Estimates, from a fitted model

S5SiB2 exhibits an ML-estimated elastic stiffness constant C12 of 45.9 GPa.

Cs0.4Rb0.6LuS2 exhibits an ML-estimated elastic stiffness constant C12 of 24.5 GPa.

Cu8PtS8 exhibits an ML-estimated bulk modulus of 80 GPa.

potassium telluride (K2Te5) exhibits an ML-estimated T_m of 550 K.

aluminum indium phosphide (Al0.47In0.53P) exhibits an ML-estimated high-frequency dielectric constant of 8.4.

aluminum tantalum nitride (Al2Ta9N17) exhibits an ML-estimated refraction index of 3.20.

MgSe0.96Te0.04 (F-43m, no. 216) exhibits an ML-estimated band gap of 5.11 electronvolts.

Li3S4 exhibits an ML-estimated T_m of 710 K.